Estimated by a model fitted to DFT

{"compound": "B2 PrHg(110) deposited on orthorhombic YFeO3(110)", "method": "ML-r²SCAN+rVV10", "remark": "this method failed a lab check: work of separation", "work of separation [J/m²]": 2.2}
{"compound": "CuPd(110) on Ta-ended Ta2N(0001) (ε-Fe2N structure)", "method": "ML-r²SCAN+rVV10", "remark": "this method has passed no lab check, and failed one on pairs that react", "work of separation [J/m²]": 5}
{"compound": "Os(0001) on VSi-ended V3Si(001) (A15 structure)", "method": "ML-r²SCAN+rVV10", "remark": "this method has passed no lab check, and failed one on pairs that react", "work of separation [J/m²]": 5.9}
{"compound": "P63/mmc Co(0001) on P6222 TaGe2(10-11)", "method": "ML-r²SCAN+rVV10", "work of separation [J/m²]": 3.3}
{"compound": "orthorhombic ZrPtGe(001) deposited on B1 NaH(100)", "method": "ML-r²SCAN+rVV10", "remark": "this method failed a lab check: work of separation", "work of separation [J/m²]": 1.3}
{"compound": "cubic LaCd(111) deposited on L12-ordered CuAu3(100)", "method": "ML-r²SCAN+rVV10", "work of separation [J/m²]": 3.4}
{"compound": "tetragonal TiGa3(112) deposited on hexagonal TiB2(0001)", "method": "ML-r²SCAN+rVV10", "work of separation [J/m²]": 4.2}
{"compound": "Pnnm RuP2(101) on Pnma SrZrO3(010)", "method": "ML-r²SCAN+rVV10", "work of separation [J/m²]": 1.7}